Estimates from a network trained on simulations for materials that may not exist

V$_{3}$Hf$_{3}$CaSr$_{2}$Rb$_{3}$N$_{12}$ [Cmcm] | ML-HSE06 | predicted energy band gap 1.97 eV
Li$_{2}$NaAs [Fm$\bar{3}$m] | ML-HSE06 | predicted energy band gap 1.73 eV
K5PPo [P4/mmm] | ML-HSE06 | predicted energy band gap 0.95 eV
Rb$_{2}$Ba$_{3}$SiNiSn$_{9}$S$_{16}$ [Pc] | ML-GW (G₀W₀@HSE06) | predicted energy band gap 2.12 eV